# Machine-learning estimates for real and hypothetical materials

We ran ML-r2SCAN+rVV10 with HSE06 band edges on W(110) on a La2O3(0001) substrate and found that its n-type Schottky barrier height is 1.4 eV.
When V2C/InP(100) is calculated with ML-r2SCAN meta-GGA, the interface energy per unit area is 0.9 J/m^2.
When ZrNi2Ga on AlP(001) is calculated with ML-r2SCAN with HSE06 band edges (remark: this method failed a lab check), the n-type Schottky barrier height is 0.5 eV.
When a (010)-oriented surface of Co4Mg5Al in Cmmm is calculated with ML-r2SCAN meta-GGA, the surface energy per unit area is 0.8 J/m^2.
When melt-quenched amorphous Si0.94K0.06O0.92N0.66 is calculated with ML-r2SCAN+rVV10 (remark: a learned potential made the glass), the ΔEf is -2.1 eV per atom.
We ran ML-r2SCAN meta-GGA on a (010)-oriented surface of Y4N2Te3 in C2/m and found that its E_vac − E_VBM is 4.4 eV.
We ran ML-r2SCAN meta-GGA on the (001) surface of Ca2NiSeO6 in C2/m and found that its E_vac − E_VBM is 5.1 eV.
When a (0001)-oriented surface of Li6O2(O2) in P-3m1 (from the bulk band edges) is calculated with ML-r2SCAN+rVV10, the E_vac − E_VBM is 3.5 eV.